Y5Hf5Ti3Sb3C16 (P4/mmm) by ML-DFT-PBEsol → bulk modulus 171 GPa
non-crystalline Sn0.4P0.36Zn0.24O1.94 by ML-r2SCAN+rVV10 (remark: a learned potential made the glass) → density ρ 4.74 g cm⁻³
cubic ScN(100) on cubic Ge(110) by ML-r2SCAN+rVV10 (remark: this method failed a lab check) → interfacial work of separation 0.86 J/m²
NaYTi2Fe5O14 (C2/c) by ML-DFT (r2SCAN) → electronic dielectric constant 7.48
orthorhombic HfGeTe4(010) covered by hexagonal V2AlC(0001) by ML-r2SCAN+rVV10 with HSE06 band edges (remark: this method failed a lab check) → n-SBH 0.25 eV
cubic RuGe(100) covered by trigonal Co2AlSi2(0001) by ML-r2SCAN+rVV10 with HSE06 band edges (remark: this method failed a lab check) → n-SBH 0.30 eV
yttrium palladium silicide (Y2Pd2Si) (C2/c, monoclinic) by ML-DFT (r2SCAN) → direction-averaged coefficient of linear thermal expansion (CLTE) at 300 K 11.1 ppm/K
EuScO3 (Pnma) by ML-PBEsol+U (remark: without LO-TO splitting) → highest Γ-point phonon frequency 647 1/cm
Al2O3 with a Ga metal gate by ML-DFT (r2SCAN) (remark: a learned potential made the glass) → rigid work of separation 0.68 J/m²
HfO2 with a crystalline RuTaN2 metal gate by ML-DFT (r2SCAN) (remark: a learned potential made the glass; this method failed a lab check) → Φm,eff 4.52 eV
Sr2V2O7 (strontium pyrovanadate) (C2/m, monoclinic), N-on-O substitution (N_O), in the growth regime where the defect forms most readily by ML-r2SCAN with HSE06 band edges (remark: further charges may be stable) → formation energy with the Fermi level at midgap 3.22 eV
barium yttrium uranium oxide (Ba3Y2UO9) (P-1, triclinic) by ML-DFT (r2SCAN) → formation enthalpy -3.51 eV/atom
Fe dissolved in Ru at 750 K by ML-DFT (r2SCAN) → Gibbs free energy of grain boundary segregation -0.28 eV
CaGdMnNbO6 (Pc, monoclinic) by ML-r2SCAN+U (remark: without LO-TO splitting) → highest Γ-point phonon frequency 748 1/cm
amorphous SiO2/HfO2 with an oxide layer of 50% Sn and 50% Zr, at 10.9×10¹⁴ cations/cm² by ML-DFT (r2SCAN) (remark: a learned potential made the glass; this method failed a lab check; the HfO2 is largely crystalline) → Vth change -0.101 V
Mg-Ag-Al compound Mg3Ag4Al (I4/mmm, tetragonal), (104) facet by an ML model of the study of adsorption in HSE06+D4 (starting from r2SCAN+rVV10's structures) → energy of adsorption of hydrogen from D4-corrected HSE06 -0.20 eV